- CaV4O4(FeO4)4 (P-1): ML-r2SCAN+U Debye sound velocity vD 3.4 km/s